Crystal  Space group  Method  Estimated direct band gap [eV]
Sr3GeP3H5  P3m1, trigonal  ML-HSE06  1.94
NbRb9Sb3F21  Pcca, orthorhombic  ML-r2SCAN+rVV10  1.91